According to ML-r²SCAN+rVV10, Al0.09Sb0.25Te0.66 glass (remark: a learned potential made the glass) has a modulus of elasticity in tension of 21 GPa.
According to ML-r²SCAN+rVV10, Ti0.47Ga0.31Zn0.22O1.63 glass (remark: a learned potential made the glass) has a modulus of elasticity in tension of 109 GPa.
According to ML-r²SCAN+rVV10, Ge0.2Sb0.33Te0.1S0.37 glass (remark: a learned potential made the glass) has a modulus of elasticity in tension of 25 GPa.
According to ML-r²SCAN+rVV10, Ge0.26Sb0.18Te0.56 glass (remark: a learned potential made the glass) has a modulus of elasticity in tension of 24 GPa.
At the ML-r²SCAN+rVV10 level, Sb0.53Te0.44S0.03 glass (remark: a learned potential made the glass) shows a modulus of elasticity in tension of 23 GPa.
At the ML-r²SCAN+rVV10 level, Hf0.52Ti0.35Ge0.13O2 glass (remark: a learned potential made the glass) shows a modulus of elasticity in tension of 127 GPa.
According to ML-r²SCAN+rVV10, Y0.51Zr0.25P0.13Sr0.11O1.7 glass (remark: a learned potential made the glass) has a modulus of elasticity in tension of 100 GPa.
According to ML-r2SCAN, Cu0.33B0.21P0.46 glass (remark: a learned potential made the glass; the modulus is about 15% above a fully relaxed glass's) has a modulus of elasticity in tension of 83 GPa.
According to ML-r²SCAN+rVV10, silicon-boron-nitrogen-hydrogen glass (13 at.% Si, 18 at.% B, 53 at.% N and 16 at.% H, 1.727 g/cm3) (remark: a learned potential made the glass) has a modulus of elasticity in tension of 80 GPa.
According to ML-r²SCAN+rVV10, amorphous Sr59Si24Ta11Ba6 oxide (remark: a learned potential made the glass) has a modulus of elasticity in tension of 60 GPa.
At the ML-r²SCAN+rVV10 level, amorphous Ge35Si45Se20 (remark: a learned potential made the glass) shows a modulus of elasticity in tension of 76 GPa.
According to ML-r²SCAN+rVV10, Ta0.53Te0.47O2.27 glass (remark: a learned potential made the glass) has a modulus of elasticity in tension of 67 GPa.
At the ML-r²SCAN+rVV10 level, Si0.56Ca0.25Ge0.19O1.75 glass (remark: a learned potential made the glass) shows a modulus of elasticity in tension of 65 GPa.
According to ML-r²SCAN+rVV10, amorphous V90Nb10 oxide (remark: a learned potential made the glass) has a modulus of elasticity in tension of 61 GPa.
At the ML-r²SCAN+rVV10 level, Ge0.23Si0.19Te0.46Se0.12 glass (remark: a learned potential made the glass) shows a modulus of elasticity in tension of 21 GPa.
According to ML-r²SCAN+rVV10, Ga0.19As0.29Se0.52 glass (remark: a learned potential made the glass) has a modulus of elasticity in tension of 24 GPa.
According to ML-r²SCAN+rVV10, Y0.62Ge0.2Si0.11Na0.07O1.58 glass (remark: a learned potential made the glass) has a modulus of elasticity in tension of 98 GPa.
According to ML-r²SCAN+rVV10, Si0.51K0.32P0.17O1.6 glass (remark: a learned potential made the glass) has a modulus of elasticity in tension of 35 GPa.
According to ML-r²SCAN+rVV10, silicon barium oxynitride glass (Ba/(Si+Ba) = 0.29, N/(N+O) = 0.18) (remark: a learned potential made the glass) has a modulus of elasticity in tension of 68 GPa.
According to ML-r²SCAN+rVV10, yttrium aluminum oxynitride glass (Al/(Y+Al) = 0.23, N/(N+O) = 0.11) (remark: a learned potential made the glass) has a modulus of elasticity in tension of 114 GPa.
According to ML-r²SCAN+rVV10, In0.61B0.23Sn0.09Ba0.07O1.51 glass (remark: a learned potential made the glass) has a modulus of elasticity in tension of 90 GPa.
At the ML-r²SCAN+rVV10 level, Sn0.69In0.17Ba0.14O1.78 glass (remark: a learned potential made the glass) shows a modulus of elasticity in tension of 102 GPa.
At the ML-r²SCAN+rVV10 level, yttrium silicon oxynitride glass (Si/(Y+Si) = 0.15, N/(N+O) = 0.5) (remark: a learned potential made the glass) shows a modulus of elasticity in tension of 112 GPa.
According to ML-r²SCAN+rVV10, Al0.53Mg0.24Hf0.16Nb0.07O1.53 glass (remark: a learned potential made the glass) has a modulus of elasticity in tension of 140 GPa.